Machine-learning estimates.

ML-r2SCAN meta-GGA run on Fe5ZnAl6 [Cmmm] finished: plasma energy ħω_p = 2.39 eV